# Estimates from a network trained on simulations for known or invented materials (not simulated directly)

NaSbSe2 in Pc was studied in ML-r2SCAN+rVV10, where its K0 equals 23.1 GPa. Within ML-r2SCAN+rVV10, ordered Cs0.5Rb1.5Se in C2/m, #12 is found to have a K0 of 14.1 GPa.